Estimated by a model fitted to DFT

At the ML-predicted HSE06 level, B substituting for Zr adjacent to the Hf vacancy in Hf0.5Zr0.5O2 in hafnia's polar orthorhombic form, with Hf and Zr in alternate (001) planes shows a pair binding energy (B_Zr(-1) + v_Hf(-4) → B_Zr–v_Hf(-5)) of 0.29 eV. According to ML-estimated HSE06, a fluorine interstitial beside niobium substituting for hafnium in monoclinic HfO2 has a binding energy (positive if they attract) (between neutral defects) of 2.83 eV.